Update: Na14Ga4O13 ML-estimated Young's modulus is 77 gigapascals.
Update: WC3Ru2 ML-estimated Young's modulus is 448 gigapascals.
Update: Hf0.16Nb0.84B2 ML-estimated Young's modulus is 536 gigapascals.
Update: Na0.5Li4.5NBr2 (Immm, #71) ML-estimated Young's modulus is 51 gigapascals.
Update: Pnma ErSbS ML-estimated Young's modulus is 106 gigapascals.
Update: CeMg2MnO5 ML-estimated Young's modulus is 188 gigapascals.
Update: Ba1.5Cu1.5NO0.396 ML-estimated Young's modulus is 70 gigapascals.